Estimates, from a fitted model

# ML-estimated bulk modulus [GPa]; ML-estimated Debye temperature [K]; ML-estimated volume per atom [Å^3]
RbCuCO3F, 44.8 319 13.73
Co$_3$Nb$_2$O$_8$, 156 447 11.07
DyO$_8$RbW$_2$, 108 305 13.61
SmHg (space group Fm-3m), 64 168 26.3
Ga$_4$SiS$_4$, 40.0 302 21.5
Ca$_3$Ge$_8$, 58 330 21.3
Lu$_{0.29}$Sm$_{0.71}$VO$_4$ (space group I4$_1$/amd), 128 404 13.73
Pd$_2$BiO$_5$, 149 325 12.39
InGe$_3$CO (space group P6$_3$/mmc), 71 298 18.12
Ba2SrBN3, 58 230 19.79
Pd$_3$Al, 173 325 14.33
TiNbRuC, 243 495 13.02
SGeHN, 32.7 336 15.55
YbAl12, 76 420 18.09
CaIF, 24.4 207 25.0
Al$_2$HfGe$_2$, 100 323 18.13
Zn$_{0.98}$Be$_{0.02}$Te, 51 227 27.9
InClO (space group Pmmn), 37.0 246 19.26
HgFe$_2$O$_4$, 150 338 12.11
Ba$_2$Bi$_{0.02}$Y$_{0.98}$Hg$_3$O$_{6.85}$, 72 210 17.90
Co$_{0.2}$Pd$_{0.8}$F$_2$, 93 276 12.97
Al$_6$Ge$_2$Te$_2$Se$_9$, 28.7 222 26.8
Ag$_2$Si$_4$O$_9$, 80 415 12.67
TiMgFe2, 119 439 14.21
In$_7$K$_2$, 27.2 168 30.2
Ir$_2$EuO$_5$, 197 329 12.32
Co$_2$Ag$_3$Se$_4$, 69 195 19.02
SbRu$_2$, 195 301 16.14
YbRhMn, 103 225 18.05
AlAsRh, 141 307 15.69
AuFeMg, 99 253 16.11
Y$_{0.26}$La$_{0.74}$F$_3$, 96 361 13.70